Within ML-HSE06, InBiO$_{3}$ (No. 79) is found to have an electronic contribution to the dielectric constant of 4.65.
GaPSe$_{3}$S (No. 1) was studied in ML-HSE06, where its electronic contribution to the dielectric constant equals 6.04.
ZnH$_{2}$F$_{4}$ (No. 70) was studied in ML-r²SCAN, where its electronic contribution to the dielectric constant equals 2.06.
La10Hf2Ti3Cl40 (Pmn21) was studied in ML-HSE06, where its electronic contribution to the dielectric constant equals 3.64.
In$_{2}$PbSe$_{2}$S$_{2}$ (No. 66) was studied in ML-r²SCAN and r²SCAN+rVV10, where its electronic contribution to the dielectric constant equals 8.1.
LiAgRe2O8 (I-4) was studied in ML-r²SCAN, where its ε$_{∞}$ (r2SCAN) equals 3.75.
Within ML-HSE06, on the structure from r²SCAN+U, TiInTe3 (R-3) is found to have a high-frequency dielectric constant (HSE06) of 13.1.
Within ML-HSE06, on the structure from r²SCAN+U, KNa$_{2}$CaFe$_{2}$As$_{3}$O$_{12}$ (No. 15) is found to have an electronic contribution to the dielectric constant of 2.97.
Sn$_{2}$Sm$_{2}$O$_{7}$ (No. 14) was studied in ML-HSE06, where its electronic contribution to the dielectric constant equals 3.66.
VMn$_{2}$S$_{3}$ (No. 59) was studied in ML-HSE06, on the structure from r²SCAN+rVV10, where its high-frequency dielectric constant (HSE06) equals 6.95.
RuMgSe$_{4}$ (No. 33) was studied in ML-HSE06, where its electronic contribution to the dielectric constant equals 10.9.
KCu$_{2}$Cr$_{2}$O$_{10}$H$_{2}$ (No. 12) was studied in ML-HSE06, where its electronic contribution to the dielectric constant equals 3.91.